Surrogate-model predictions

ML-estimated HSE06 gives the first-neighbour pair formed by F at a site normally held by O and Te on the O sublattice in monoclinic HfO2 (remark: shallow levels aren't counted) an energy of the +1/-1 transition above the valence band top of 5.06 eV. ML-estimated HSE06 predicts that Au on the Si site next to a Cl_Si substitution in silicon has an association energy for Au_Si(-1) + Cl_Si(0) → Au_Si–Cl_Si(-1) of 2.29 eV. surrogate HSE06 predicts that the nearest-neighbour pair of one Be atom in place of a host W atom and K at an interstitial site in 2H-WS2 (P63/mmc) (remark: shallow levels aren't counted) has a transition level above valence band (0/-1) of 0.16 eV. ML-estimated HSE06 predicts that the Lu_Zr-Mg_Hf pair in HfZrO4 (Pc) (an ordered alloy) (remark: shallow levels aren't counted) has a position of the -1/-3 level above the VBM of 1.5 eV. surrogate HSE06 predicts that the S interstitial in charge state -2 in SiC (F-43m) (3C) has a migration barrier of 1.93 eV. ML-HSE06 predicts that W interstitial, q = 0 in zinc-blende ZnSe has a hopping barrier for long-range diffusion of 1.18 eV. surrogate HSE06 gives the C_La-N_O complex in hexagonal La2O3 (P-3m1) an equilibrium binding energy at the conduction band's bottom of -0.25 eV. estimated HSE06 gives interstitial Co next to interstitial N in ceria (CeO2) a charge-conserving binding energy for Co_i(+3) + N_i(+3) → Co_i–N_i(+6) of -0.72 eV. ML-HSE06 gives Mg on Si's site next to Y on Si's site in β-Si3N4 (remark: shallow levels aren't counted) a +1/0 level relative to the VBM of 0.36 eV. ML-estimated HSE06 predicts that N occupying one O site and Fe substituting for Al on neighbouring sites in α-Al2O3 (remark: shallow levels aren't counted) has an energy of the +3/+2 transition above the valence band top of 0.92 eV. estimated HSE06 gives F at an interstitial site with the N_O substitutional defect as its nearest neighbour in tetragonal rutile SnO2 an energy lowering upon pairing, N_O(+4) + F_i(0) → N_O–F_i(+4) of 1.84 eV. ML-predicted HSE06 predicts that Y occupying one Ga site with the Mg-on-Ga substitution as its nearest neighbour in wurtzite GaN has a binding energy (positive if they attract) (between neutral defects) of 0.08 eV. ML-HSE06 predicts that the V_C-K_i complex in diamond (remark: shallow levels aren't counted) has a (0/-1) level measured from the valence band maximum of 2.46 eV. ML-predicted HSE06 predicts that a complex of the Hf_Si substitutional defect and an extra Cu atom between lattice sites at nearest-neighbour separation in hafnon, HfSiO4 has a binding energy of the complex formed via Hf_Si(0) + Cu_i(+1) → Hf_Si–Cu_i(+1) of 0.39 eV. ML-HSE06 predicts that Zn on Zr's site next to interstitial Cr in m-ZrO2 (remark: shallow levels aren't counted) has an energy of the 0/-1 transition below the conduction band bottom of 1.9 eV. surrogate HSE06 predicts that a single Zr atom replacing Ga directly beside Hf substituting for Ga in zinc-blende GaSb has a binding energy (positive if they attract) (Hf_Ga(+1) + Zr_Ga(+1) + 2 e⁻ → Hf_Ga–Zr_Ga(0)) of -0.04 eV. surrogate r2SCAN predicts that the interstitial Zr atom in charge state 0 in AlAs (F-43m) (zinc-blende) has a long-range migration barrier of 1.81 eV. ML-estimated HSE06 predicts that a Mn_i interstitial beside a Ga atom occupying an O site in bixbyite In2O3 (Ia-3) has a Fermi-level-dependent binding energy at the conduction band's bottom of 1.28 eV. ML-estimated HSE06 predicts that the nearest-neighbour pair of C at an interstitial site and C occupying one Ge site in diamond-cubic Ge (Fd-3m) has a binding energy at E_F = mid-gap of 1.49 eV. ML-predicted HSE06 gives N_i with charge +1 in wurtzite BeO an energy barrier for diffusion (excluding formation) of 2.42 eV. ML-predicted r2SCAN predicts that the 0 state of diffusing Mo interstitials in InGaAs2 (P-4m2) (ordered zinc-blende) has a long-range migration barrier of 0.81 eV. surrogate HSE06 gives a nearest-neighbor pair of tantalum on the indium site and cadmium at an indium site in zinc-blende InP (F-43m) (remark: shallow levels aren't counted) a transition level above valence band (+1/0) of 1.26 eV. surrogate HSE06 gives Nb on Si's site next to Nb on Si's site in α-quartz SiO2 (P3221) a binding energy with pair and constituents neutral of 1.1 eV. ML-predicted HSE06 gives Fe on the Al sublattice and Na on the Al sublattice on neighbouring sites in 2H-AlN a binding energy (Fermi level at the valence band's top) of 0.12 eV. estimated HSE06 gives one C atom in an interstitial position as a nearest neighbour of C on the O sublattice in monoclinic Ga2O3 (remark: shallow levels aren't counted) a ε(+6/+4) above the valence band maximum of 1.19 eV. ML-predicted HSE06 gives the V_N-Cu_i complex in orthorhombic Si2N2O (remark: shallow levels aren't counted) a thermodynamic charge transition level (0/-1) from the valence band of 5.03 eV. surrogate HSE06 gives substitutional Sn on the Ti site immediately neighbouring the Zr-on-Ti substitution in rutile TiO2 a E_B (neutral) of -0.12 eV. ML-estimated HSE06 predicts that a nearest-neighbor pair of Na at an Y site and a B_Y substitution in cubic Y2O3 (Ia-3) has a reaction energy gain for B_Y(0) + Na_Y(-1) → B_Y–Na_Y(-1) of 0.87 eV. ML-r2SCAN predicts that diffusing Cd interstitials in the 0 charge state in zinc-blende ZnTe has a migration barrier of 0.72 eV. estimated HSE06 predicts that indium on the zinc site beside chlorine substituting for sulfur in zinc-blende ZnS (F-43m) has a complex binding energy with E_F at the valence band's top of -0.51 eV. ML-predicted HSE06 gives interstitial Cr diffusion in BN (F-43m) (zinc-blende, charge +3) a migration barrier of 2.49 eV. surrogate HSE06 gives a single W atom replacing Sn next to the Lu-on-Sn substitution in tetragonal SnO a binding energy of the complex formed via Lu_Sn(-1) + W_Sn(+2) → Lu_Sn–W_Sn(+1) of 0.54 eV.